# A fitted model's guesses for real and hypothetical materials

With ML-r2SCAN+rVV10, we obtain for K$_{10}$Li$_3$Ag$_2$Cl$_{15}$ (#2) a hole effective mass of 12.8 m0.
Calculations on TlTaW2Se6 (P-62m) (at 300 K) with ML-r2SCAN+rVV10 yield a lattice thermal conductivity κ$_l$ in the absence of isotopic disorder of 4.8 W m⁻¹ K⁻¹.
With ML-r2SCAN with HSE06 band edges, we obtain for $\mathrm{H_{i}}$ in MgTiIrIn (#216) (in the growth regime where the defect forms most readily) (remark: further charges may be stable) a formation energy with the Fermi level at midgap of 1.44 eV.
Calculations on the (001) surface of BaU2S5 (P21/c) (from the bulk band edges) with ML-r2SCAN+rVV10 yield an ionisation energy of 4.28 eV.
With ML-HSE06 hybrid DFT, we obtain for Cs2KRhBr6 (P-3m1) a predicted band-gap energy of 2.99 eV.
Calculations on a-In$_{11}$Sb$_{29}$Se$_{60}$ with ML-r2SCAN+rVV10 (remark: a learned potential made the glass) yield a per-atom formation energy of -0.29 eV per atom.
With ML-r2SCAN meta-GGA, we obtain for Ba$_2$Ra$_4$H$_9$I$_3$(10-10) (#156) an ionisation energy of 4.74 eV.
With ML-r2SCAN meta-GGA, we obtain for α-Ga$_2$O$_3$(0001) covered by ZrVSi an interfacial energy σ of -3.09 J m-2.
Calculations on the InP$_{0.6875}$As$_{0.3125}$–In$_{0.4375}$Al$_{0.5625}$As$_{0.75}$Sb$_{0.25}$ heterointerface, (001) orientation, at the in-plane lattice constant of In$_{0.4375}$Ga$_{0.5625}$As with ML-HSE06 with spin–orbit coupling (remark: this method failed a lab check) yield a hole barrier from InAs$_{0.3125}$P$_{0.6875}$ into In$_{0.4375}$Al$_{0.5625}$As$_{0.75}$Sb$_{0.25}$ of -0.31 eV.
Calculations on $\mathrm{Al_{Ti}}$ in Mg$_8$Ga$_4$TiO$_{16}$ (#2) with ML-DD-RSH-CAM (remark: further charges may be stable) yield a (−/0) charge transition level above the VBM of 2.45 eV.
Calculations on Sr$_{16}$ZrSn$_7$S$_{32}$ (#1) with ML-r2SCAN meta-GGA yield an ε$_∞$ (r2SCAN) of 4.98.
With ML-r2SCAN meta-GGA, we obtain for TaGeH (#187) a shear modulus of elasticity of 127 GPa.
With ML-r2SCAN meta-GGA, we obtain for Al$_3$TiN$_4$ (#31) an incompressibility of 201 GPa.
Calculations on CuCr3S5 (Pna21) with ML-r2SCAN meta-GGA yield a formation energy from the elements of -0.90 eV per atom.
With ML-r2SCAN+rVV10, we obtain for a-(B$_2$O$_3$)$_{0.353}$(HfO$_2$)$_{0.529}$(La$_2$O$_3$)$_{0.118}$ (remark: a learned potential made the glass) a modulus of elasticity in tension of 88 GPa.
Calculations on CaMg2Bi2 (P-3m1) with ML-r2SCAN+rVV10 yield an isotopically pure average lattice thermal conductivity at 300 K (r2SCAN, BTE) of 5.0 W m⁻¹ K⁻¹.
Calculations on CsBiSb$_3$TeSe$_6$ (#12) with ML-r2SCAN+rVV10 yield a shear modulus of elasticity of 12.4 GPa.
With an ML model of a learned potential, we obtain for a-(SiO$_2$)$_{0.744}$(Sc$_2$O$_3$)$_{0.111}$(MgO)$_{0.144}$ a mass density (ρ) of 2.54 g/cm^3.
With ML-r2SCAN with hybrid band edges, we obtain for the a-Pr$_2$Si$_2$O$_7$/ML tungsten diselenide insulator-semiconductor interface (remark: a learned potential made the glass; this method failed a lab check; 4f levels left out) a conduction-band offset ΔE$_c$ (Pr$_2$Si$_2$O$_7$ relative to WSe$_2$) of 2.41 eV.
With ML-r2SCAN meta-GGA, we obtain for ordered Ge$_{0.9}$Si$_{0.1}$(131) (#63) an ionisation energy of 4.91 eV.
With ML-HSE06 with spin–orbit coupling, we obtain for the Al$_{0.0625}$Ga$_{0.9375}$As$_{0.8125}$Sb$_{0.1875}$–AlP$_{0.875}$As$_{0.125}$ heterointerface, (001) orientation, at the in-plane lattice constant of Al$_{0.4375}$Ga$_{0.5625}$As (remark: this method failed a lab check) an electron barrier from Al$_{0.0625}$Ga$_{0.9375}$As$_{0.8125}$Sb$_{0.1875}$ into AlAs$_{0.125}$P$_{0.875}$ of -0.35 eV.
Calculations on MgSb$_2$Se$_2$S$_2$ (#186) with ML-r2SCAN+rVV10 yield a predicted band-gap energy of 0.84 eV.
With ML-HSE06 on a learned potential's paths, we obtain for sulfur vacancy diffusion in Sb$_2$S$_3$ (#166) (ion charge: -2, path: the easiest) a migration barrier of 0.58 eV.
Calculations on a-Si$_{0.85}$Ca$_{0.15}$O$_{1.212}$N$_{0.426}$ with ML-r2SCAN meta-GGA (remark: a learned potential made the glass) yield a dielectric constant κ (static) of 6.51.
Calculations on MgCoAs$_2$O$_7$ (#5) with ML-r2SCAN+U and PBEsol+U yield an ε$_s$ of 10.4.
With ML-r2SCAN meta-GGA, we obtain for an amorphous SiO$_2$–HfO$_2$ dielectric stack incorporating a layer of Ca–Sc–O with cation fractions of 50% Ca and 50% Sc (remark: a learned potential made the glass; this method failed a lab check; the HfO2 is largely crystalline) a ΔV$_{th}$ of -0.524 V.
With ML-r2SCAN+rVV10, we obtain for a-Cu$_{23}$Se$_{77}$ (remark: a learned potential made the glass) a modulus of elasticity in tension of 18.9 GPa.
With ML-r2SCAN meta-GGA, we obtain for the (110) surface of Y3AlO6 (Cmc21) an ionisation energy of 5.43 eV.
Calculations on LaCo$_2$Si$_4$NiAgPd (#119) with ML-r2SCAN meta-GGA yield a bare plasma frequency ω$_{pl}$ of 3.81 eV.
Calculations on silicon dissolved at low concentration in β-W with ML-r2SCAN meta-GGA yield a ΔH$_{sol}$ (elemental solute reference) of 0.19 eV.
With ML-r2SCAN+rVV10 with HSE06 band edges, we obtain for a silver(110) contact to ML germanium selenide (remark: this method failed a lab check) an electron Schottky barrier of 0.74 eV.
With ML-r2SCAN+rVV10 with HSE06 band edges, we obtain for C2/m CuAl(11-2) on P-3m1 SrMg2As2(10-11) (remark: this method failed a lab check) an electron Schottky barrier of 0.77 eV.